Estimates, from a fitted model

# ML-estimated band gap [electronvolts]; ML-estimated elastic modulus E [GPa]
Hg₂I₇Sc: 2.3, 17
Rb₀.₉₇K₀.₀₃AuI₃: 1.1, 16
SrCl₁.₇₅Br₀.₂₅: 7.1, 39
NdOTeZn: 2.2, 79
Br₄GeI₅Rb₂Tb: 2.3, 14
Mg₃Sb₁.₅Bi₀.₄₈₀₂O₀.₀₀₉₈Te₀.₀₁: 0.42, 39
Cu₃NaS₄Ti (P4̄3m): 2.2, 53
RbPd₂Cl₀.₄Br₄.₆: 1.6, 19
CsGeP2O7F: 6.4, 74
Ag3S2Pt: 0.8, 46
B₂O₁₂Rb₃V₃: 2.8, 60
Na7.92K0.08TiAs4: 0.8, 35
Ni₀.₈Hg₀.₂S₂N₂: 1.8, 47
FeO₃Zr: 2.1, 180
ClLuO₂Sr: 5.7, 110
Ag₃Ga₃La₄Se₁₂: 1.8, 66
Sr4In3B3O13: 4.2, 120
BaBiSe: 0.37, 47
KO₄PrTi: 3.9, 150
Li₂Zn₀.₉₇Cd₀.₀₃SnS₄: 2.9, 49
Sc₁.₈₄Fe₀.₁₆Te₃: 0.49, 68
BiFe₀.₉₇Cd₀.₀₃O₃: 2.2, 110
In0.23Ga0.77P (F-43m): 2.2, 120
In₀.₇Ga₀.₃AgS₂ (I4̄2d): 2.1, 47